Estimates, from a fitted model

Table. ML-estimated bandgap [eV].
K3Mo2P3S12 [#14] | 1.87
Zn1.83Cd1.17P2 | 1.05
Ga1.9Ti0.1O3 | 4.80
RuS1.92Se0.04 | 1.37
KPrMgS3 | 3.40
BaPr2Mn2O8 | 1.91
CaScTe3 | 0.74
DyV0.7P0.3O4 | 3.71
Cs2PdBr4 (cesium tetrabromopalladate(II)) | 1.95
Rb5.88Cs0.12Ho21S34Cl | 2.42
RbZn2LuBr2O3 | 5.15
Pb0.91Ag0.09Se | 0.37
Al0.01TeGe0.99 | 0.67
RbNdSc9Ga3S20 | 2.10
CsGaSi2S6 | 3.70
Pb0.98In0.02Te0.5Se0.35S0.15 | 0.35
BiCrS3 | 0.63
CsAuCl4 [C2/c] | 2.44
Rb3TaS4 | 3.35
Ag2PdSe10 | 1.10
NaCu3SnS4 | 1.45
K3TaS2Te2 | 2.27
AlZn2InO5 | 3.59
La3CdGaSe7 | 2.19
KCaCl3 (potassium calcium chloride) | 7.62
SrAg2GeSe4 [#23] | 1.40
Zn(ScTe2)2 spinel | 0.63
Sr0.96B0.04CuSF | 3.14
RbHS (rubidium hydrosulfide) | 4.42
ErBe2VW3N8 | 1.03
CaZrO0.7S2.3 | 2.49
Tl2ZnTe2 | 1.06